Surrogate-model predictions

cerium(111)–lanthanum aluminate (101̄0) interface by surrogate r²SCAN+rVV10 (remark: this method failed a lab check: a work of adhesion's change between two substrates) => work of separation 1.95 J/m²